In7GaAg8Te12Se4 (space group P-3m1) | ML-DD-r2SCANH with spin-orbit coupling | estimated band-gap energy 0.48 eV
GaSb3VSe8 (space group Pmma, orthorhombic) | ML-HSE06 hybrid DFT | estimated band-gap energy 1.15 eV
AlTi8N4 (space group I4/m), (130) surface | ML-r2SCAN meta-GGA | work function φ 3.67 eV
Ba6In3SbPt5 (space group P-3m1, trigonal) | ML-r2SCAN meta-GGA | ρ(300 K) 87 μΩ-cm